Output of a DFT surrogate for possibly hypothetical materials (not calculations).

ML-r2SCAN+rVV10 gives CoAl(110) on NbC(001) (remark: this method failed a lab check) a work of separation of 2.65 J/m².
ML-r2SCAN+rVV10 gives W(110) on SrVO₃(110) (remark: this method failed a lab check) a work of separation of 2.32 J/m².
ML-r2SCAN+rVV10 gives Ba(110) on TiO2(101) (anatase structure) (remark: this method failed a lab check) a work of separation of 1.72 J/m².
ML-r2SCAN+rVV10 predicts that Pd(111) on MoSi₂(101) (remark: this method failed a lab check) has a work of separation of 4.34 J/m².
ML-r2SCAN+rVV10 predicts that K(110) on B-terminated HfB₂(0001) (remark: this method failed a lab check) has a work of separation of 1.99 J/m².
ML-r2SCAN+rVV10 gives Pd(001) on SrO(001) (rock salt structure) (remark: this method failed a lab check) a work of separation of 1.20 J/m².
ML-r2SCAN+rVV10 predicts that Sn(100) on LaAlO3(10−14) (rhombohedral perovskite structure) (remark: this method failed a lab check) has a work of separation of 0.75 J/m².
ML-r2SCAN+rVV10 gives Ni(111) on VN(001) (remark: this method failed a lab check) a work of separation of 2.58 J/m².